Estimates for ideal, clean interfaces

With ML-estimated r²SCAN+rVV10, we obtain for hexagonal MoSe2(0001) on rhombohedral NaInS2(10-11) a work of separation of 0.29 J/m².
With ML-estimated r²SCAN+rVV10, we obtain for cubic LaCd(110) on cubic Rb2Se(110) (remark: this method failed a lab check: work of separation) a work of separation of 0.87 J/m².
With ML-estimated r²SCAN+rVV10, we obtain for rutile-type IrO2(100) on tetragonal TiH2(112) a work of separation of 4.77 J/m².
Calculations on tetragonal Mo5Si3(100) on bct In(110) with ML-estimated r²SCAN+rVV10 yield a work of separation of 2.59 J/m².